O8 Pd2 Si3 in #186 by ML-r2SCAN+U => hole effective mass along [001] 9.5 mₑ
PdHf7O16 (palladium hafnium oxide) in #131 by ML-DFT (r2SCAN) => hole effective mass along [001] 5.5 mₑ
Cs6 Mg2 Pa2 S8 Te3 Tl2 in #10 by ML-r2SCAN+rVV10 => hole effective mass along [001] 2.24 mₑ
Rb3CaF5 (rubidium calcium fluoride) in #140 by ML-DFT (r2SCAN) => hole effective mass along [001] 9.4 mₑ
Be8 C3 Mg1 N2 in #99 by ML-DFT (r2SCAN) => hole effective mass along [001] 3.3 mₑ
ZnAuF6 (zinc gold fluoride) in #148 by ML-DFT (r2SCAN) => hole effective mass along [001] 3.1 mₑ
B1 Hf1 O8 S2 Sc1 in #36 by ML-DFT (r2SCAN) => hole effective mass along [001] 2.54 mₑ
NaAlTiO4 in Pmc21 by ML-DFT (r2SCAN) => hole effective mass along [001] 5.8 mₑ
intermetallic Cs4HgBi2 in #166 by ML-r2SCAN+rVV10 => hole effective mass along [001] 1.36 mₑ
MgCaMnTe3 (magnesium calcium manganese telluride) in #63 by ML-r2SCAN+rVV10 => hole effective mass along [001] 1.08 mₑ
As1 H3 La2 in #12 by ML-DFT (r2SCAN) => hole effective mass along [001] 0.97 mₑ
Dy3InS6 in Pnnm by ML-DFT (r2SCAN) => hole effective mass along [001] 1.07 mₑ
Cd1 Ga1 In1 Na4 Te6 in #36 by ML-r2SCAN+rVV10 => hole effective mass along [001] 0.85 mₑ
hexagonal SrAl2O4 in #173 by ML-DFT (r2SCAN) => hole effective mass along [001] 2.51 mₑ
Cl2 H1 Tl1 in #140 by ML-r2SCAN+rVV10 => hole effective mass along [001] 0.83 mₑ
Sr2TeS in R-3m by ML-r2SCAN+rVV10 => hole effective mass along [001] 1.79 mₑ